Neural-network predictions for real and hypothetical materials (not simulated directly).

ML-r²SCAN run on interface between crystalline W₃Pt and Al₂O₃ (remark: a learned potential made the glass) finished: unrelaxed Wad = 2.54 J/m^2
ML-r²SCAN run on interface between crystalline Hf₃W and HfO₂ (remark: a learned potential made the glass) finished: unrelaxed Wad = 3.91 J/m^2
ML-r²SCAN run on interface between crystalline HfCd and HfSiO₄ (remark: a learned potential made the glass) finished: unrelaxed Wad = 2.00 J/m^2
ML-r²SCAN run on AlAu on amorphous ZrO2 with 2 O/nm² between them (remark: a learned potential made the glass) finished: unrelaxed Wad = 2.94 J/m^2
ML-r²SCAN run on interface between CoTi and HfSiO₄, with 2 interfacial O atoms per nm² (remark: a learned potential made the glass) finished: unrelaxed Wad = 2.42 J/m^2
ML-r²SCAN run on interface between largely disordered LuV and HfSiO₄, with 7 interfacial O atoms per nm² (remark: a learned potential made the glass) finished: unrelaxed Wad = 2.69 J/m^2
ML-r²SCAN run on largely disordered Sc3Ni on amorphous HfSiO4 (remark: a learned potential made the glass) finished: unrelaxed Wad = 3.71 J/m^2
ML-r²SCAN run on interface between crystalline Nb₃HfN₄ and ZrO₂ (remark: a learned potential made the glass) finished: unrelaxed Wad = 2.34 J/m^2
ML-r²SCAN run on interface between Pb₃Os and Al₂O₃, with 4.5 interfacial O atoms per nm² (remark: a learned potential made the glass) finished: unrelaxed Wad = 1.55 J/m^2
ML-r²SCAN run on interface between crystalline Hf₃YC₄ and HfO₂ (remark: a learned potential made the glass) finished: unrelaxed Wad = 3.58 J/m^2
ML-r²SCAN run on Ir3Al on amorphous Al2O3 (remark: a learned potential made the glass) finished: unrelaxed Wad = 2.04 J/m^2
ML-r²SCAN run on interface between Y₃Nb and Al₂O₃ (remark: a learned potential made the glass) finished: unrelaxed Wad = 3.91 J/m^2
ML-r²SCAN run on interface between TiCd and ZrO₂ (remark: a learned potential made the glass) finished: unrelaxed Wad = 2.32 J/m^2
ML-r²SCAN run on interface between crystalline Ni₃Tc and HfSiO₄ (remark: a learned potential made the glass) finished: unrelaxed Wad = 1.12 J/m^2
ML-r²SCAN run on interface between crystalline Be₃NbN₄ and Al₂O₃, with 2 interfacial O atoms per nm² (remark: a learned potential made the glass) finished: unrelaxed Wad = 2.97 J/m^2
ML-r²SCAN run on interface between crystalline TaZrC₂ and ZrO₂ (remark: a learned potential made the glass) finished: unrelaxed Wad = 2.06 J/m^2
ML-r²SCAN run on interface between Pt₃Cr and Al₂O₃ (remark: a learned potential made the glass) finished: unrelaxed Wad = 1.62 J/m^2
ML-r²SCAN run on La3Zr on amorphous ZrO2 (remark: a learned potential made the glass) finished: unrelaxed Wad = 3.82 J/m^2
ML-r²SCAN run on interface between In₃Mn and SiO₂ (remark: a learned potential made the glass) finished: unrelaxed Wad = 0.04 J/m^2
ML-r²SCAN run on La3Ta on amorphous ZrO2 (remark: a learned potential made the glass) finished: unrelaxed Wad = 3.74 J/m^2
ML-r²SCAN run on CdHf on amorphous ZrO2 (remark: a learned potential made the glass) finished: unrelaxed Wad = 2.24 J/m^2
ML-r²SCAN run on interface between Os₃Hf and HfSiO₄ (remark: a learned potential made the glass) finished: unrelaxed Wad = 2.08 J/m^2
ML-r²SCAN run on Nb3Ti on amorphous HfSiO4 (remark: a learned potential made the glass) finished: unrelaxed Wad = 2.45 J/m^2
ML-r²SCAN run on crystalline Pd3Al on amorphous SiO2 (remark: a learned potential made the glass) finished: unrelaxed Wad = 0.49 J/m^2
ML-r²SCAN run on NbSn on amorphous Al2O3 (remark: a learned potential made the glass) finished: unrelaxed Wad = 0.45 J/m^2
ML-r²SCAN run on crystalline WHfN2 on amorphous HfO2 with 4.5 O/nm² between them (remark: a learned potential made the glass) finished: unrelaxed Wad = 5.03 J/m^2
ML-r²SCAN run on interface between crystalline NbIrC₂ and Al₂O₃, with 2 interfacial O atoms per nm² (remark: a learned potential made the glass) finished: unrelaxed Wad = 2.35 J/m^2
ML-r²SCAN run on interface between Y₃Hf and HfO₂ (remark: a learned potential made the glass) finished: unrelaxed Wad = 3.88 J/m^2
ML-r²SCAN run on interface between TiSi and HfO₂ (remark: a learned potential made the glass) finished: unrelaxed Wad = 2.34 J/m^2
ML-r²SCAN run on interface between Hf₃Cr and ZrO₂ (remark: a learned potential made the glass) finished: unrelaxed Wad = 4.35 J/m^2
ML-r²SCAN run on interface between crystalline AlCa and ZrO₂, with 2 interfacial O atoms per nm² (remark: a learned potential made the glass) finished: unrelaxed Wad = 3.21 J/m^2
ML-r²SCAN run on Co3Hf on amorphous ZrO2 (remark: a learned potential made the glass) finished: unrelaxed Wad = 3.13 J/m^2